Compound  Symmetry  Case  Method  Remark  Result
Mg3SSe2  Cc  Se_i  ML-r²SCAN+rVV10 with HSE06 band edges  further charges may be stable  (0/+1) CTL above the VBM 0.73 eV
interface of ZnSeTe (Te fraction 0.25) with MgSTe (Te fraction 0.25), pseudomorphic on GaSb(001)  -  -  ML-HSE06 with spin–orbit coupling  this method failed a lab check  ΔE_c (MgS0.75Te0.25 relative to ZnSe0.75Te0.25) 0.70 eV
V2FeBe2Si  P-3m1  -  ML-GGA-PBEsol  -  bulk modulus K 198 GPa
amorphous Ge13Te66Se21  -  -  ML-r²SCAN+rVV10  a learned potential made the glass  E_form 0.04 eV per atom
NaCuO2  P21  -  ML-GGA-PBEsol  -  bulk modulus K 68 GPa
Pt(001) on MoN(10−11) (δ-MoN structure)  -  -  ML-r²SCAN+rVV10  this method failed a lab check  interfacial work of separation 4.01 J m⁻²
amorphous 50ZnO-31.5ZrO2-8.7Y2O3-9.8SnO2 (mol%)  -  -  ML-r²SCAN+rVV10  a learned potential made the glass  E_form -2.70 eV per atom
amorphous SiO2/HfO2 interface modified by an oxide layer of 75 at.% Ti and 25 at.% Pb on a cation basis  -  -  ML-r²SCAN  a learned potential made the glass; this method failed a lab check; the HfO2 is largely crystalline  threshold voltage shift -0.296 V
SrTeNi4Ge2  R-3m  (10-11) surface plane  ML-r²SCAN  -  WF 3.96 eV
HgZnS2  P-4m2  La_Hg  ML-DD-RSH-CAM  further charges may be stable  (0/+1) CTL above the VBM 1.96 eV
cubic CdTe(110) grown on cubic KHgF3(100)  -  -  ML-r²SCAN+rVV10  this method failed a lab check  interfacial work of separation 0.97 J m⁻²
I4/mmm TaNi2(110) on Fm-3m Li2O(111)  -  -  ML-r²SCAN+rVV10 with HSE06 band edges  this method failed a lab check  barrier height Φ_Bn 3.42 eV
ZrTi2V  Cmmm  pair of Ti_Zr and Zr_Ti antisite defects, charge: 0  ML-r²SCAN  -  antisite pair formation energy (nearby sites) 0.01 eV
amorphous Sb48Se52  -  -  ML-r²SCAN+D3  a learned potential made the glass  E_form -0.14 eV per atom
Cu2HgSiTe2Se2  P21/c  Lu on Hg's site, in the growth that favours it most  ML-r²SCAN+rVV10 with HSE06 band edges  further charges may be stable  formation energy with the Fermi level at midgap 1.53 eV
C13H10Cl2AuNO  P-1  -  ML-r²SCAN+rVV10  -  conduction-band effective mass 4.4 m_e
Zr5BN4  I4/m  V_N[0], in the nitrogen-rich limit  ML-r²SCAN  -  ΔE_f 3.70 eV
KGaO2  I-42d  O vacancy  ML-HSE  further charges may be stable  (-1/0) CTL above the VBM 4.94 eV
Cd2Ni6Ag5As  P1  -  ML-r²SCAN  -  estimated band gap 0.00 eV
hexagonal CuScO2(11-20)/cubic BAs(110) heterostructure  -  -  ML-r²SCAN+rVV10 with HSE06 band edges  -  ΔE_v (CuScO2 relative to BAs) -1.30 eV
MgSbSe2F  P2_1/m  -  ML-r²SCAN+rVV10, averaged at 300 K  -  average hole effective mass 0.49 m_e
La7Cr3SiAs7  P4/mmm  -  ML-r²SCAN  -  bulk modulus K 72 GPa
PbTi3O8  Immm  -  ML-G0W0 with spin-orbit coupling  -  estimated band gap 2.81 eV
Cs2InSbCl6  Fm-3m  (110) surface  ML-r²SCAN  -  valence band maximum below the vacuum level 5.12 eV
La2Zn3Au4  P-3  -  ML-r²SCAN  -  formation energy from the elements -0.65 eV per atom
LiCoMnO4  P4_122  -  ML-HSE06, on the structure from r²SCAN+U  -  ion-clamped dielectric constant 5.32
Mg2TaN3  C2/m  Ti on Ta's site  ML-r²SCAN with HSE06 band edges  further charges may be stable  (-1/0) CTL above the VBM 0.00 eV
PdPtAgGa  P4mm  -  ML-r²SCAN  -  shear modulus μ 47.4 GPa
CaCd3In16O28  Cmcm  In vacancy  ML-HSE  further charges may be stable  (0/+1) CTL above the VBM 0.99 eV
AgIn5Se8  P-42m  B_In  ML-HSE  further charges may be stable  (-1/0) CTL above the VBM 1.41 eV
amorphous Hf0.84Ca0.13Mg0.03O1.227N0.409  -  -  ML-r²SCAN with HSE06's shift  a learned potential made the glass; this method failed a lab check  estimated Tauc gap 3.81 eV
PrRhIn  P-62m  V_Pr[0], in the praseodymium-rich limit  ML-r²SCAN  -  ΔE_f 3.53 eV